Output of a DFT surrogate for real and hypothetical materials (not simulated directly).

the Hf5Si3/Si(100) contact, with Er segregated at the interface was studied in ML-r2SCAN, where its interfacial energy γ equals 0.61 J m⁻².

amorphous TaCNH (atomic ratio Ta:C:N:H = 30:31:21:18, 2.396 g/cm3) was studied in ML-r2SCAN+rVV10 (remark: a learned potential made the glass), where its Young's modulus of elasticity equals 211 GPa.